Machine-learning estimates, not calculations

Cs (100) covered by Mo (110) by surrogate r²SCAN+rVV10 -> interfacial work of separation 1.08 J m⁻²
Pt3Ge2 (001) covered by TaIrTe4 (001) by surrogate r²SCAN+rVV10 -> interfacial work of separation 0.62 J m⁻²
Na4OI2 (001) covered by LaSb (100) by surrogate r²SCAN+rVV10 (remark: this method failed a lab check: work of separation) -> interfacial work of separation 0.54 J m⁻²
Fm-3m InTe(111) on P41212 SiO2(101) by surrogate r²SCAN+rVV10 (remark: this method failed a lab check: work of separation) -> interfacial work of separation 1.62 J m⁻²
I4/mmm WSi2(001) on Immm Nb3B4(001) by surrogate r²SCAN+rVV10 -> interfacial work of separation 5.01 J m⁻²
Y2C3 (110) covered by LaPb3 (100) by surrogate r²SCAN+rVV10 -> interfacial work of separation 1.82 J m⁻²
Tl (0001)/RuB2 (110) (ruthenium diboride type) interface by surrogate r²SCAN+rVV10 (remark: this method has passed no lab check, and failed one on pairs that react) -> interfacial work of separation 1.54 J m⁻²
P4/mbm YB4(100) on Im-3m Fe(100) by surrogate r²SCAN+rVV10 -> interfacial work of separation 2.3 J m⁻²
Fddd TiSi2(001) on Pn-3m SiC2N4(111) by surrogate r²SCAN+rVV10 (remark: this method failed a lab check: work of separation) -> interfacial work of separation 1.45 J m⁻²
NbGa3 (001) covered by Ni3Sn4 (100) by surrogate r²SCAN+rVV10 -> interfacial work of separation 2.74 J m⁻²
I4/mmm SrGa4(112) on Fm-3m Co2FeAl(100) by surrogate r²SCAN+rVV10 -> interfacial work of separation 3.41 J m⁻²
SrPd5 (10-10) covered by Nb4AlC3 (0001) by surrogate r²SCAN+rVV10 -> interfacial work of separation 4.56 J m⁻²